These calculated values have been blurred a little, so none is exact.

For the migration barrier (along [0 0 1]) for chlorine hopping between interstitial positions in zircon-type ZrSiO₄ (I4₁/amd, charge state -1) (remark: In r2SCAN a form with the displaced host atom further from the guest, or the host further rearranged, lies up to 0.5 eV below the lowest compact form), the approximate r2SCAN value is about 0.21 eV.
What does approximate HSE06 give for the binding energy (positive if they attract) (between neutral defects) of As_Si–N_C in 4H-SiC? 1.64 eV.
Method: approximate r2SCAN; property: lowest energy found relative to the nearest pair (charge 0, 3.85 Å apart); structure: Ca on Al's site next to Ge on Al's site in α-Al2O3 (R-3c); value: 0.5 eV.
The approximate r2SCAN+rVV10 data give the work of separation for orthorhombic YScO₃(110)/monoclinic Nb₂O₅(100) as 1.8 J/m².
